{"compound": "Cr3MnIn2", "space_group": "P4mm", "method": "ML-DFT-r2SCAN", "electronic density of states at the Fermi level N(EF) [per eV per atom]": 0.477}
{"compound": "C14H12MnN2O4S", "space_group": "P-1", "method": "ML-r²SCAN+rVV10", "Curie-Weiss temperature θCW [K]": -19}
{"compound": "Zn9In6Co2Os3O20", "space_group": "C2/m", "method": "ML-PBEsol+U", "ionic part of the relative permittivity": 9.1}
{"compound": "MnRh4In3", "space_group": "P4/mmm", "method": "ML-DFT-r2SCAN", "lightness in the CIE L*a*b* color space": 76.6}
{"compound": "BaCoNi2SnF10", "space_group": "R3m", "method": "ML-r²SCAN+U shifted to the HSE06 gap", "Δn at 589 nm": 0.0120}
{"compound": "HoPtSi", "space_group": "P63mc", "method": "ML-DFT-r2SCAN", "real part of the dielectric constant at a wavelength of 633 nm": -2.7}
{"compound": "La6PtGa2", "space_group": "P-62m", "method": "ML-DFT-r2SCAN", "Poisson's ratio": 0.337}
{"compound": "Pb6H16Cl6HfN2S2", "space_group": "P21/c", "method": "ML-r²SCAN + spin-orbit coupling", "conduction-electron spin splitting [meV]": 0.0}
{"compound": "Ca2Zn6H24OsRu3", "space_group": "Fm-3m", "system": "calculated at 300 K", "method": "ML-DFT-r2SCAN", "frequency below which phonons contribute 50% of κL [1/cm]": 49.1}
{"compound": "Dy5Er5Ga4Bi2Sb2", "space_group": "P-6m2", "method": "ML-DFT-r2SCAN", "cohesive energy (E_coh) [eV per atom]": 4.43}
{"compound": "Si11H8Cl2CuN2O", "space_group": "P-1", "method": "ML-r²SCAN+rVV10 shifted to the HSE06 gap", "maximum theoretical PV efficiency for a 0.5-micrometer-thick absorber (direct absorption only) [%]": 12.8}
{"compound": "CdInSbTe", "space_group": "R3m", "system": "Nd at the Cd position", "method": "ML-r²SCAN+rVV10 with HSE06 band edges", "remark": "further charges may be stable; 4f levels left out", "charge-state transition level (+1/0) under the CBM [eV]": 0.00}
{"compound": "a-Ge17Te41Se42", "method": "ML-r²SCAN+rVV10", "remark": "a learned potential made the glass", "avg. bond length [angstrom]": 2.539}
{"compound": "La2Tc2S7", "space_group": "Fd-3m", "method": "ML-DFT-HSE06", "refr. index": 3.14}
{"compound": "Tl3NbS4", "space_group": "I-43m", "method": "ML-r²SCAN+rVV10 and r²SCAN", "total intensity of the IR-active modes [km/mol]": 2264}
{"compound": "Zr3NiRhIrAl3", "space_group": "P-6", "method": "ML-DFT-r2SCAN", "σ_abs/V for a small spherical nanoparticle in water at λ = 400–700 nm [μm²/μm³]": 12.2}
{"compound": "Zr2Co2Ge", "space_group": "C2/c", "method": "ML-DFT-r2SCAN", "C33 [GPa]": 220}
{"compound": "La2Bi4Se9O3", "space_group": "P63/mcm", "system": "calculated at 300 K", "method": "ML-DFT-r2SCAN", "frequency below which phonons contribute 50% of κL [1/cm]": 33.1}
{"compound": "RaBe3O4", "space_group": "P-62c", "method": "ML-DFT-r2SCAN", "electron effective mass along c [m_e]": 0.44}
{"compound": "La3RuAg2", "space_group": "Cmmm", "method": "ML-DFT-r2SCAN", "density [g/cm3]": 7.85}
{"compound": "LaYTeGe2", "space_group": "P-1", "method": "ML-DFT-r2SCAN", "C66 [GPa]": 37.1}
{"compound": "La3RhI3", "space_group": "I4132", "method": "ML-r²SCAN+rVV10", "electronic DOS at the Fermi energy [per eV per atom]": 0.574}
{"compound": "GdBi(AsO4)2", "space_group": "I-4m2", "method": "ML-DFT-HSE06", "birefringence δ": 0.117}
{"compound": "PbTi2O5", "space_group": "Pmmn", "system": "calculated at 300 K", "method": "ML-DFT-r2SCAN", "anharmonic phonon linewidth as a percentage of phonon frequency (weighted by heat capacity)": 4.06}